These calculated values have been blurred a little, so none is exact.

Modelling a defect pair of substitutional Sb on the Ge site and the O vacancy in rutile germania with approximate hybrid DFT (HSE06), one finds that the association energy (positive if bound) for neutral defects is 1.20 eV.
For the VBO (Ca2GeO4 − CuAlS2) of γ-Ca2GeO4 (010) on tetragonal CuAlS2 (101), approximate r2SCAN+rVV10 with HSE06 band edges yields about -3.6 eV.
If you need the work per unit area to separate the interface without relaxation for crystalline Ta3Al on amorphous Al2O3 (remark: a learned potential made the glass), approximate DFT (r2SCAN) gives 3.59 J/m2.
Within the approximate r2SCAN+rVV10 with HSE06 band edges approximation, the VBO (SnO2 − SnSe2) for tetragonal SnO2 (100) on trigonal SnSe2 (0001) takes the value about -2.32 eV.
Approximate DFT (r2SCAN) predicts the (-2/-1) thermodynamic transition level above the valence band edge for a defect pair of substitutional Ga on the Zr site and substitutional Nb on the Zr site in monoclinic zirconium dioxide (P2_1/c, monoclinic) to be 3.8 eV.
Approximate DFT (r2SCAN) | Cl_i migration in tetragonal titanium dioxide (TiO2) (I4_1/amd, tetragonal, anatase, 1+ charge state) | migration barrier in the (0 0 1) plane | about 1.29 eV
In the approximate hybrid DFT (HSE06) description of a defect pair of substitutional C on the O site and substitutional Nb on the Hf site in monoclinic hafnia (P2_1/c, monoclinic), the metastable (+1/+2) thermodynamic transition level below the conduction band edge is 3.06 eV.
